Surrogate-model predictions

formula, theory, W_sep [J/m^2]
tetragonal SrS2 (112)/rhombohedral KHoS2 (10-14) junction, surrogate r2SCAN+rVV10, 0.7